* PbZr0.5Hf0.5O3/Ba0.5Sr0.5Hf0.25Sn0.75O3 heterostructure (substrate: KTa0.5Nb0.5O3(001)): an ML model of a dielectric-dependent hybrid+SOC (remark: this method failed a lab check) conduction band offset of the second layer with respect to the first layer 0.76 eV
* KTa0.75Nb0.25O3/LaInO3 on NdGaO3(001): an ML model of a dielectric-dependent hybrid+SOC (remark: this method failed a lab check) conduction band offset of the second layer with respect to the first layer 1.84 eV
* SrSn0.75Ge0.25O3/CaSnO3 heterostructure (substrate: BiInO3(001)): an ML model of a dielectric-dependent hybrid+SOC (remark: this method failed a lab check) conduction band offset of the second layer with respect to the first layer 0.52 eV
* Ba0.5Pb0.5Hf0.5Sn0.5O3/SrZr0.75Hf0.25O3 heterostructure (substrate: PrScO3(001)): an ML model of a dielectric-dependent hybrid+SOC (remark: this method failed a lab check) conduction band offset of the second layer with respect to the first layer 0.92 eV